ML-r2SCAN predicts that potassium sodium fluoride (KNa2F3) (space group Cmc21) has an average electron effective mass of 0.57 m_e.